Machine-learning estimates, not calculations

ML-estimated HSE06 predicts that the Be_Hf-Lu_Hf complex in HfO2 (space group Pca21) (remark: shallow levels aren't counted) has a -1/-3 thermodynamic level (from VBM) of 1.84 eV.